Calculated results with some random noise added

approximate DFT-r2SCAN run on hafnium oxide (HfO2) (space group P2_1/c), W_{i} migration, monoclinic, charge state +2 (remark: The program warned of excitonic_instability at the lowest form or on the highest hop, so an electronic state may not be the lowest; At the highest saddle the closed shell isn't the lowest electronic state; If the spin changes on the way, to 2 unpaired electrons, the barrier in r2SCAN could be as low as 2.65 eV; If the spin changes on the way, to 2 unpaired electrons, the barrier in HSE06 could be as low as 2.78 eV) finished: migration barrier along [1 0 1] = 3.19 eV